Estimates for ideal, clean interfaces

With surrogate r²SCAN+rVV10, we obtain for MgAl₂C₂ (0001) with a Mo₂GaC (0001) overlayer (remark: this method failed a lab check: work of separation) a work of separation of 2.94 J/m².